These calculated values have been blurred a little, so none is exact

The Be_Si-P_Si pair in 4H-SiC (P63mc) was studied in approximate HSE06 (remark: at or just beyond a band edge in HSE06), where its transition level for +1/0 relative to the VBM equals -0.17 eV.

Interstitial Li directly beside a vacancy on the Si sublattice in low quartz (SiO2) was studied in approximate HSE06 (remark: the atom fills the vacancy; v_Si–Li_i(-3) may not be converged), where its transition level above valence band (-2/-3) equals 5.41 eV.

Within approximate HSE06, a complex of silicon at an aluminum site and a zirconium atom occupying an aluminum site in wurtzite AlN (P63mc) (remark: the host may rearrange around Si_Al–Zr_Al(-2)) is found to have a complex binding energy for total charge -2 of 1.5 eV.

Within approximate HSE06, a complex of substitutional C on the O sublattice and a Ca atom occupying a Hf site in monoclinic HfO2 is found to have a 0/-1 charge-state transition energy above the VBM of 3.51 eV.